Neural-network predictions for materials that may not exist (not first-principles results).

[ML-DFT (r2SCAN)] GaTaO4 (space group I41md), (100) surface: surface energy = 0.9 J/m^2
[ML-HSE06 + spin-orbit coupling] InxAl1−xP (x = 0.6875)/Al0.5625Ga0.4375As0.625P0.375 interface, strained to GaAs (001) (remark: this method failed a lab check): VBM of In0.6875Al0.3125P relative to Al0.5625Ga0.4375As0.625P0.375 = -0.1 eV